compound & symmetry & functional & permittivity at 633 nm (ε2) \\
\hline
InTa$_2$Si$_4$ & I4/mmm & ML-r²SCAN & 21.1 \\
ZrNi$_4$P & F-43m & ML-r²SCAN & 23.1 \\